Estimated by a model fitted to DFT

1. α-quartz SiO2, Cu_i-K_i complex: estimated HSE06 (remark: shallow levels aren't counted) CBM-referenced depth of ε(+3/+2) 6.84 eV
2. 2H-AlN, tellurium in place of one nitrogen atom beside a phosphorus atom occupying a nitrogen site: estimated HSE06 (remark: shallow levels aren't counted) ε(0/-1) measured down from the conduction band edge 0.14 eV
3. diamond cubic Si (space group Fd-3m), Ni atom at an interstitial site paired with interstitial Si: ML-HSE06 (remark: shallow levels aren't counted) +2/0 thermodynamic level below the CBM 0.65 eV
4. β-Si3N4, Be_Si substitutional defect adjacent to O on the N sublattice: surrogate HSE06 (remark: shallow levels aren't counted) transition level below conduction band (0/-1) 5.25 eV
5. HfZrO4 (space group Pc), one Ti atom in place of a host Zr atom in the first coordination shell of Zn at a site normally held by Hf, an ordered alloy: estimated HSE06 (remark: shallow levels aren't counted) distance of the -2/-3 level below the conduction band 1.4 eV
6. m-ZrO2, nearest-neighbor pair of interstitial Li and interstitial F: ML-HSE06 (remark: shallow levels aren't counted) depth of the +1/0 level below the CBM 4.13 eV
7. diamond, Be on C's site next to interstitial O: ML-predicted HSE06 (remark: shallow levels aren't counted) ε(-1/-2) measured down from the conduction band edge 1.42 eV
8. 4H-SiC, 1NN complex of one O atom in an interstitial position with interstitial Li: surrogate HSE06 (remark: shallow levels aren't counted) CBM-referenced depth of ε(+1/-1) 1 eV
9. wurtzite GaN (space group P63mc), Mn atom occupying a Ga site next to Mn substituting for Ga: surrogate HSE06 (remark: shallow levels aren't counted) E_C − ε(+1/0) 2.35 eV
10. bixbyite Y2O3, B_Y substitution paired with Be in place of one Y atom: ML-estimated HSE06 (remark: shallow levels aren't counted) -1/-2 level below the conduction band minimum 0.36 eV
11. rhombohedral LaAlO3, substitutional zinc on the aluminum sublattice beside beryllium at a lanthanum site: ML-predicted HSE06 (remark: shallow levels aren't counted) distance of the -2/-4 level below the conduction band 0.02 eV
12. zinc-blende GaP, single N interstitial paired with Ca on the Ga sublattice at nearest-neighbour distance: ML-HSE06 (remark: shallow levels aren't counted) CBM-referenced depth of ε(0/-1) 1.29 eV
13. quartz-type GeO2, one Cu atom in an interstitial position directly beside the Y-on-Ge substitution: surrogate HSE06 (remark: shallow levels aren't counted) +2/+1 level below the conduction band minimum 4.79 eV
14. theta-Al2O3, Y_Al-V_Al pair: estimated HSE06 (remark: shallow levels aren't counted) distance of the 0/-1 level below the conduction band 5.35 eV
15. ferroelectric orthorhombic HfO2, one K atom in an interstitial position directly beside the F interstitial: ML-predicted HSE06 (remark: shallow levels aren't counted) transition level below conduction band (0/-2) 0.32 eV
16. zinc-blende ZnS, Si_Zn substitutional defect directly beside the Na_i defect: surrogate HSE06 (remark: shallow levels aren't counted) transition level below conduction band (+3/+1) 1.53 eV
17. wurtzite ZnO, Ga substituting for O next to an extra, interstitial H atom: surrogate HSE06 (remark: shallow levels aren't counted) CBM-referenced depth of ε(+2/0) 1.35 eV
18. ZnTe (space group F-43m), nearest-neighbor pair of Hf substituting for Zn and Cl replacing a Te atom: estimated HSE06 (remark: shallow levels aren't counted) transition level below conduction band (+1/-1) 0.48 eV
19. h-BN (space group P63/mmc), Ca_B-In_B pair: surrogate HSE06 (remark: shallow levels aren't counted) transition level below conduction band (0/-1) 3.03 eV